Properties predicted by machine learning for possibly hypothetical materials (not calculations).

ML-r2SCAN meta-GGA gives CaY5Al3 (P63/mcm) (remark: without LO-TO splitting) a highest-frequency Γ mode without LO–TO splitting of 260 cm-1. ML-r2SCAN meta-GGA predicts that Cs3V5O14 (P31m) (remark: without LO-TO splitting) has a highest-frequency Γ mode without LO–TO splitting of 1032 cm-1. ML-r²SCAN+rVV10 predicts that GeV₂P₄ (R3m, no. 160) (remark: without LO-TO splitting) has a highest-frequency Γ mode without LO–TO splitting of 449 cm-1. ML-r2SCAN meta-GGA gives Ni3P (Cmcm) (remark: without LO-TO splitting) a highest-frequency Γ mode without LO–TO splitting of 424 cm-1. ML-r²SCAN+U gives Zr₂AlMnO₅N (P31m, no. 157) (remark: without LO-TO splitting) a highest-frequency Γ mode without LO–TO splitting of 782 cm-1. ML-r²SCAN+rVV10 gives CdMg₂CaP₆ (R-3, no. 148) (remark: without LO-TO splitting) a highest-frequency Γ mode without LO–TO splitting of 446 cm-1. ML-r2SCAN meta-GGA gives CoPdPt2 (P4/mmm) (remark: without LO-TO splitting) a highest-frequency Γ mode without LO–TO splitting of 217 cm-1. ML-r²SCAN+rVV10 gives Hg₃Cd₃Se₂S₄ (Cmm2, no. 35) (remark: without LO-TO splitting) a highest-frequency Γ mode without LO–TO splitting of 290 cm-1. ML-r2SCAN meta-GGA gives Ag₃In₇Na₇F₄₆ (Fm-3m, no. 225) (remark: without LO-TO splitting) a highest-frequency Γ mode without LO–TO splitting of 633 cm-1. ML-r2SCAN meta-GGA gives calcium hexaluminate (P6₃mc, no. 186) (remark: without LO-TO splitting) a highest-frequency Γ mode without LO–TO splitting of 938 cm-1. ML-r²SCAN+U gives Co₃NiNaO₈ (C2/m, no. 12) (remark: without LO-TO splitting) a highest-frequency Γ mode without LO–TO splitting of 640 cm-1. ML-r²SCAN+rVV10 predicts that Na₂RbSeS₃ (C2/c, no. 15) (remark: without LO-TO splitting) has a highest-frequency Γ mode without LO–TO splitting of 437 cm-1. ML-r2SCAN meta-GGA predicts that Ba3Sn4P6 (P21) (remark: without LO-TO splitting) has a highest-frequency Γ mode without LO–TO splitting of 342 cm-1. ML-r2SCAN meta-GGA gives VGd₄O₄Se₃ (P2/m, no. 10) (remark: without LO-TO splitting) a highest-frequency Γ mode without LO–TO splitting of 532 cm-1. ML-r2SCAN meta-GGA gives HfGe₂O₆ (P4₂/mnm, no. 136) (remark: without LO-TO splitting) a highest-frequency Γ mode without LO–TO splitting of 834 cm-1. ML-r²SCAN+rVV10 predicts that LiCsSeCl₆ (Pcca, no. 54) (remark: without LO-TO splitting) has a highest-frequency Γ mode without LO–TO splitting of 370 cm-1.